Estimates, from a fitted model

Columns: ML-estimated formation enthalpy per atom [eV/atom]; ML-estimated total thermal conductivity [W/(cm K)]; ML-estimated compression modulus [GPa]; ML-estimated Debye temperature θ_D [K]; ML-estimated mean atomic volume [Å³]
Ba3N2, -0.67 0.011 36.7 164 27.6
LaAl0.39Ni4.61, -0.31 0.21 135 368 14.57
K₂TiO₃, -2.69 0.023 53 368 16.61
Sn₂Mo, -0.05 0.066 117 307 20.5
Be₂Si, -0.08 0.42 105 959 11.67
Cu₂Ge, -0.03 0.58 122 317 13.33
Li₇Cs₂Cl₉, -2.16 0.011 22.2 259 23.2
La₂Pd₂O₇, -2.11 0.044 157 410 13.00